Machine-learning estimates, not calculations

Within ML-predicted r²SCAN+rVV10, LiTl(110) [Pm-3m]/ZrTe(11-20) [P-6m2] is found to have a work of separation of 1.1 J m-2.

P63/mmc Pt2B(0001) on P-3m1 HfSe2(0001) was studied in ML-predicted r²SCAN+rVV10 (remark: this method failed a lab check: work of separation), where its work of separation equals 0.8 J m-2.

RuAl(110) [Pm-3m]/YOF(0001) [R-3m] was studied in ML-predicted r²SCAN+rVV10 (remark: this method failed a lab check: work of separation), where its work of separation equals 0.5 J m-2.

P63/mmc Ti(10-10) on P-62m TaN(10-11) was studied in ML-predicted r²SCAN+rVV10, where its work of separation equals 5 J m-2.

Within ML-predicted r²SCAN+rVV10, P4/nmm LaOF(100) on Fd-3m Ca2Nb2O7(110) is found to have a work of separation of 1.1 J m-2.

P21/m HfSe3(101) on I4/mmm La2O2Te(101) was studied in ML-predicted r²SCAN+rVV10, where its work of separation equals 0.5 J m-2.

Within ML-predicted r²SCAN+rVV10, RbN3(100) [I4/mcm]/GaSe(0001) [P63/mmc] is found to have a work of separation of 0.2 J m-2.

LaCu2(0001) [P6/mmm]/CaCrO4(100) [I41/amd] was studied in ML-predicted r²SCAN+rVV10 (remark: this method failed a lab check: work of separation), where its work of separation equals 2.9 J m-2.

ScB2(11-20) [P6/mmm]/CaS(100) [Fm-3m] was studied in ML-predicted r²SCAN+rVV10 (remark: this method failed a lab check: work of separation), where its work of separation equals 1 J m-2.

AlAs(110) [F-43m]/MgAl2Se4(0001) [R-3m] was studied in ML-predicted r²SCAN+rVV10, where its work of separation equals 0.2 J m-2.

WC(10-10) [P-6m2]/Ti2AlN(0001) [P63/mmc] was studied in ML-predicted r²SCAN+rVV10, where its work of separation equals 6.5 J m-2.

Within ML-predicted r²SCAN+rVV10, Nb3Ge(100) [Pm-3n]/Ta2C(0001) [P-3m1] is found to have a work of separation of 4.9 J m-2.

Within ML-predicted r²SCAN+rVV10, P4/mbm Mo3B2(100) on Pmn21 Cu3AsS4(110) (remark: this method failed a lab check: work of separation) is found to have a work of separation of 3 J m-2.

Fm-3m Cu(111) on P213 PdGa(111) was studied in ML-predicted r²SCAN+rVV10, where its work of separation equals 2.9 J m-2.

Within ML-predicted r²SCAN+rVV10, InGaAs2(100) [P-4m2] [zincblende (110)]/InN(11-20) [P63mc] is found to have a work of separation of 1.1 J m-2.

TaB(001) [Cmcm]/TmTl(111) [Pm-3m] was studied in ML-predicted r²SCAN+rVV10, where its work of separation equals 3 J m-2.

Fm-3m Cu(100) on Pnma Ni2Si(001) was studied in ML-predicted r²SCAN+rVV10, where its work of separation equals 3.6 J m-2.

Within ML-predicted r²SCAN+rVV10, the orthorhombic perovskite-type NaTaO3(010)/Au(001) interface (remark: this method failed a lab check: a work of adhesion's change between two substrates) is found to have a work of separation of 0.6 J m-2.

Within ML-predicted r²SCAN+rVV10, Bi2Te3(0001) [R-3m]/SrZn2As2(0001) [P-3m1] is found to have a work of separation of 0.5 J m-2.

YNi2(111) [Fd-3m]/C(111) [Fd-3m] was studied in ML-predicted r²SCAN+rVV10 (remark: this method failed a lab check: work of separation), where its work of separation equals 4.7 J m-2.

Within ML-predicted r²SCAN+rVV10, P-3m1 TiTe2(0001) on I-42d CuPN2(100) (remark: this method failed a lab check: work of separation) is found to have a work of separation of 0.6 J m-2.

ScB12(110) [Fm-3m]/ZrGe(010) [Pnma] was studied in ML-predicted r²SCAN+rVV10, where its work of separation equals 3.3 J m-2.

Within ML-predicted r²SCAN+rVV10, Y2BiO2(001) [I4/mmm]/Bi2GeO5(100) [Cmc21] (remark: this method failed a lab check: work of separation) is found to have a work of separation of 3 J m-2.

Within ML-predicted r²SCAN+rVV10, Fe(110) [Im-3m]/CaSnO3(01-12) [R-3] (remark: this method failed a lab check: work of separation) is found to have a work of separation of 1.8 J m-2.

Fm-3m LaH2(110) on P21/c Pd7Se2(001) was studied in ML-predicted r²SCAN+rVV10, where its work of separation equals 3 J m-2.

Within ML-predicted r²SCAN+rVV10, Hf(0001) on Si-ended Mo5Si3(110) (W5Si3 structure) (remark: this method has passed no lab check, and failed one on pairs that react) is found to have a work of separation of 3.7 J m-2.

BN(0001) [P63/mmc]/CoF2(100) [P42/mnm] was studied in ML-predicted r²SCAN+rVV10, where its work of separation equals 0.3 J m-2.

Within ML-predicted r²SCAN+rVV10, TiSi(001) [Pnma]/Cr3Si(110) [Pm-3n] is found to have a work of separation of 4.5 J m-2.

PtSn(10-10) [P63/mmc]/DyCl3(010) [Cmcm] was studied in ML-predicted r²SCAN+rVV10 (remark: this method failed a lab check: work of separation), where its work of separation equals 0.3 J m-2.

Within ML-predicted r²SCAN+rVV10, NaScO2(10-14) [R-3m]/GdScO3(100) [Pnma] is found to have a work of separation of 1.4 J m-2.

Ta2Si(112) [I4/mcm]/V6C5(0001) [P3112] was studied in ML-predicted r²SCAN+rVV10, where its work of separation equals 5.4 J m-2.

Within ML-predicted r²SCAN+rVV10, P4/nmm ZrSiSe(001) on P21/m ZrSe3(001) (remark: this method failed a lab check: work of separation) is found to have a work of separation of 0.3 J m-2.